Learned estimates of DFT results for possibly hypothetical materials (not calculations)

## cubic Pt (space group Fm-3m, cubic), Si as a dilute alloying solute
ML-DFT-r2SCAN results
solution enthalpy referenced to the pure solute element: -1.40 eV

## fcc Al, Ag as a dilute alloying solute
ML-DFT-r2SCAN results
solution enthalpy referenced to the pure solute element: 0.21 eV